Pt2Ge has an ML-estimated workfunction of approximately 4.72 eV.